Estimated by a model fitted to DFT

cubic K₂SnCl₆ (100) on top of chalcopyrite CuBS₂ (101) / ML-estimated r2SCAN+rVV10 / work of interfacial separation: 0.38 J/m2
Pb(111) on BeAl2O4(101) (olivine structure) / ML-estimated r2SCAN+rVV10 (remark: this method failed a lab check: a work of adhesion's change between two substrates) / work of separation (WoS): 0.68 J/m2
trigonal PtSe₂ (0001) on top of orthorhombic ZnSb (001) / ML-estimated r2SCAN+rVV10 (remark: this method failed a lab check: work of separation) / work of interfacial separation: 0.32 J/m2
monoclinic CoGe (110) on top of fcc Rh (111) / ML-estimated r2SCAN+rVV10 / work of interfacial separation: 4.03 J/m2
L12 HfIr₃ (100) on top of tetragonal TiAl₃ (112) / ML-estimated r2SCAN+rVV10 / work of interfacial separation: 5.35 J/m2
hexagonal HfB₂ (10-11) on top of cubic LaNi₂ (111) / ML-estimated r2SCAN+rVV10 / work of interfacial separation: 3.03 J/m2
Zn(0001) on BaO-ended BaTiO3(001) (cubic perovskite structure) / ML-estimated r2SCAN+rVV10 (remark: this method failed a lab check: a work of adhesion's change between two substrates) / work of separation (WoS): 0.58 J/m2
orthorhombic IrSi (101) on top of tetragonal ZrAl₃ (001) / ML-estimated r2SCAN+rVV10 / work of interfacial separation: 3.22 J/m2
monoclinic TaSb₂ (001) on top of triclinic CaGe₂O₅ (10-1) / ML-estimated r2SCAN+rVV10 (remark: this method failed a lab check: work of separation) / work of interfacial separation: 2.21 J/m2
Pm-3m ScPt3(110) on P63/m Nb3S4(11-20) / ML-estimated r2SCAN+rVV10 / work of interfacial separation: 2.07 J/m2
tetragonal MnIr (110) on top of hexagonal Ti₅Si₃ (0001) / ML-estimated r2SCAN+rVV10 / work of interfacial separation: 4.31 J/m2
P-3m1 PtTe2(0001) on P6/mmm NbB2(0001) / ML-estimated r2SCAN+rVV10 / work of interfacial separation: 2.33 J/m2
I-42d AgAlSe2(101) on F-43m AlSb(100) / ML-estimated r2SCAN+rVV10 / work of interfacial separation: 0.97 J/m2
hexagonal LiPd (0001) on top of δ-UO₃ (110) / ML-estimated r2SCAN+rVV10 (remark: this method failed a lab check: work of separation) / work of interfacial separation: 2.65 J/m2
bcc Na (111) on top of hexagonal Mg (10-11) / ML-estimated r2SCAN+rVV10 / work of interfacial separation: 0.73 J/m2
hexagonal NiSb (10-10) on top of tetragonal NbP (103) / ML-estimated r2SCAN+rVV10 / work of interfacial separation: 1.35 J/m2